We used a machine-learned model to estimate what the named method would give for every value below; these are not calculations or measurements. Some random noise has been added.

At the surrogate HSE level, the E_b for neutral defects (positive if bound) for H_i-Y_Si in zinc-blende Si0.5Ge0.5 (F-43m, cubic, an ordered alloy) is 2.3 eV.
Q: What is the surrogate HSE binding energy Eb (neutral pair from neutral constituents, isolated defects minus complex) for the N–Te complex (N_Ge–Te_Ge) in diamond-cubic germanium? A: 2.1 eV.
Applied to tin at the silicon position next to scandium at the germanium position (SnSi–ScGe) in zinc-blende Si0.5Ge0.5 (atomically ordered alloy), surrogate HSE gives the association energy (positive if bound) for neutral pair from neutral constituents as 0.6 eV.
As for As on Ge's site next to H on Ge's site in diamond-cubic Ge (Fd-3m), the binding energy (neutral pair from neutral constituents, positive = bound) with surrogate HSE comes out at 1.9 eV.
Here the E_bind (neutral defects, energy released on pairing) for Sc on Si's site next to interstitial Li in zinc-blende SiGe (F-43m, an ordered alloy) is given by surrogate HSE as about 1.8 eV.
Turning to the complex formed when a single H interstitial joins the dopant-decorated vacancy Zn4V in Si-I (remark: all defects neutral), the surrogate HSE binding energy of the added interstitial amounts to 2.00 eV.
With the surrogate HSE functional, the binding energy (positive if they attract) (between neutral defects) for Ba on Ge's site next to interstitial B in diamond-cubic Ge (Fd-3m) works out to 2.58 eV.
Estimated attachment energy (one extra neutral interstitial joining a neutral cluster, positive if bound) for diamond cubic Si (Fd-3m) containing an interstitial S atom attached to a monovacancy with four Sn substituted in its first shell (surrogate HSE): about 3.2 eV.
For a single Fe interstitial attached to a vacancy decorated with two Bi on adjacent substitutional sites in diamond-cubic germanium (remark: all defects neutral), surrogate HSE gives the incremental interstitial binding energy as about 1.8 eV.
Density functional theory with surrogate HSE puts the trap binding energy (last interstitial only, all species neutral, positive if trapped) for diamond-cubic germanium (Fd-3m) containing one Ru atom in an interstitial position attached to a single N3V defect at about 1.6 eV.
In the case of B on Ge's site next to Fe on Ge's site in zinc-blende SiGe (F-43m, an ordered alloy), the binding energy E$_{b}$ for neutral pair from neutral constituents (isolated defects minus complex) from surrogate HSE is -0.1 eV.
For a complex of Hf at a substitutional site and Sn at a substitutional site in diamond cubic silicon, the pair binding energy (neutral pair from neutral constituents, isolated defects minus complex) expected from surrogate HSE is 0.5 eV.
